{"formula": "SrSc2Te4", "sg": "Cmcm", "xc": "ML-r2SCAN+rVV10 and r2SCAN", "electron-polaron mass m_pol [m0]": 0.69}
{"formula": "ordered Nb₃In₀.₂₅Ga₀.₇₅", "sg": "Pmmm, #47", "xc": "ML-r²SCAN", "reflectance at a wavelength of 550 nm [%]": 57.5}
{"formula": "Ti₆In₂Ga₁₃P₉", "sg": "P4/nmm, #129", "xc": "ML-r²SCAN", "unscreened free-electron (Drude) plasma energy [eV]": 3.47}
{"formula": "Y₂In₃", "sg": "R3̄m, #166", "xc": "ML-r²SCAN", "interband contribution to ε2 at 1 eV": 33.7}